Output of a DFT surrogate for materials that may not exist

Within ML-r2SCAN with HSE06 band edges, tin substituting for bismuth in ErBi2O4Cl [P4/mmm] (in the growth that favours it most) (remark: further charges may be stable) is found to have a midgap formation energy of 1.13 eV.
Within ML-r2SCAN+rVV10, a (211)-oriented surface of NiBBi [Pnma] is found to have a surface energy of 0.53 J m-2.
cuprous oxide (110) with a Zr9S2 (001) overlayer was studied in ML-r2SCAN+rVV10 with HSE06 band edges (remark: this method failed a lab check), where its φ_Bn equals 0.63 eV.
Boron substituting for strontium in Sr2SnO4 (strontium orthostannate) [Cmce] was studied in ML-r2SCAN with HSE06 band edges (remark: further charges may be stable), where its trap level E_t − E_v (0/-1) equals 3.92 eV.